Ba2ZnGd6O12 (space group P-1)
functional: ML-HSE06 hybrid DFT
electronic permittivity: 3.9

Cu2CdSiSe4 (space group I-42m)
functional: ML-r²SCAN+rVV10
hole mass: 0.8 m_e

ordered Sr1.5Ca0.5Mg (space group P4/mmm)
functional: ML-r2SCAN meta-GGA
plasma frequency: 3.6 eV

monoclinic SrCrO4
functional: ML-r2SCAN meta-GGA
electronic permittivity: 3.4

GeAsSe (space group C2/m), germanium-site vacancy, in the growth that favours it most
functional: ML-r²SCAN+rVV10 with HSE06 band edges
remark: further charges may be stable
formation energy with Fermi level in mid gap: 1.6 eV

(Bi2O3)0.471(MgO)0.529 glass
functional: ML-r²SCAN with HSE06's shift
remark: a learned potential made the glass; this method failed a lab check
predicted Tauc gap: 3.1 eV

amorphous Ta54Mg46 oxide
functional: ML-r²SCAN+rVV10
remark: a learned potential made the glass
formation energy: -3.0 eV/atom

SrWN3 (space group C2/m), at 300 K
functional: ML-r2SCAN meta-GGA
isotopically pure lattice thermal conductivity: 7 W/(m K)

ScGa4Bi7O18 (space group P-1)
functional: ML-DD-RSH-CAM with spin-orbit coupling
predicted band gap: 4.0 eV

TbAs5O14 (space group C2)
functional: ML-r2SCAN meta-GGA
hole mass: 8 m_e

GaMoO4 (space group P2_1/c)
functional: ML-r²SCAN+U
formation energy: -2.0 eV per atom

Zn4OS3 (space group R3m), antisite oxygen on the sulfur sublattice, in the growth that favours it most
functional: ML-r²SCAN+rVV10 with HSE06 band edges
remark: further charges may be stable
formation energy with Fermi level in mid gap: 0.0 eV

Ba6Ag7Pd3Pt4 (100) (space group F-43m)
functional: ML-r2SCAN meta-GGA
work function: 2.9 eV

Ge36Si5S59 glass (at.%)
functional: ML-r²SCAN+D3
remark: a learned potential made the glass
formation energy: -0.3 eV/atom

Sc2Au3 (space group R-3m)
functional: ML-r2SCAN meta-GGA
shear modulus: 34 GPa

B2AsP (space group I-42d)
functional: ML-evGW0
predicted band gap: 2.1 eV